Properties predicted by machine learning for real and hypothetical materials (not calculations).

[ML-r2SCAN+rVV10 with HSE06 band edges] film of Ag2SeO4 (001) on CaPtF6 (01-12): valence band offset ΔE_v (positive if lower in the substrate) = 1.92 eV